Estimates, from a fitted model

# ML-estimated formation enthalpy [eV/atom]
AgGeN, 0.17
Lu₄Sn₃O₁₂, -3.0
CeMn₂, -0.13
K₃BN₂, -0.59
Gd₂Al₂SO₅, -3.5
NiNa₂SeO₅, -1.5
HfZn₈, -0.20
Ag3As, 0.03
S₈PH₈ (space group #15), -0.23
Ta₀.₁V₀.₉F₁.₅ (space group #225), -2.7
Y1.94Er0.06Na0.3O2.92, -3.7
Sc5AgTe8 (space group P-42m), -1.2
ScV3, 0.00
Al₃Ir, -0.70
Lu₃In₅O₁₂, -2.7
Pt(SbSe2)2, -0.33
K2SmCoBr7, -1.7
KAlGe₂O₆, -2.4
FeSb, -0.08
Tb4Tl6In2Pd4Au15, -0.49
Eu₄Rh, -0.32
Li₁.₆₅₇₅Mn₃Te₀.₂₉₂₅, -0.17
HfBRh, -0.9
N₃Ni₂, 0.23
Zr₃I₇, -1.1
Hf0.01Ga1.99O3, -2.3
Tl(AgTe)₂, -0.16
P₀.₉₉Te₀.₀₁ (space group #64), -0.03
GaRh₃, -0.36
CeMgAsC2O5, -2.1
IrBe, -0.51
Co₂FeNi, -0.08